# Machine-learning estimates for known or invented materials (not simulated directly)

Task: estimate the ML-r²SCAN+rVV10 result for Mg(0001) covered by CrSBr(001) (remark: this method failed a lab check).
Answer: work per unit area to separate the interface into two free surfaces 0.47 J/m^2

Task: estimate the ML-DFT-PBEsol result for KLiP2O6 (P21/c).
Answer: bulk elastic modulus 27.9 GPa